Approximate values from a learned model (not first-principles results).

ML-r2SCAN meta-GGA run on YSe/SiGe(110) finished: interface energy E_int = 0.4 J m⁻²
ML-r2SCAN meta-GGA run on SnScAgS4 in Imma finished: ε∞ = 8
ML-r²SCAN+rVV10 with HSE06 band edges run on 1L MoS2 in contact with Co(10-10) (remark: this method failed a lab check) finished: Schottky barrier to the conduction band = 0.7 eV
ML-HSE06 hybrid DFT run on CdLi2SiTeO3 in Cm, missing Li atom (remark: further charges may be stable) finished: (0/-) thermodynamic transition level above the valence band edge = 0.4 eV